double-layer Nb2CS2
functional: ML-r2SCAN+rVV10
remark: this method failed a lab check
work of adhesion: 0.38 J/m²

double-layer NiTiS3
functional: ML-r2SCAN+rVV10
remark: this method failed a lab check
work of adhesion: 0.36 J/m²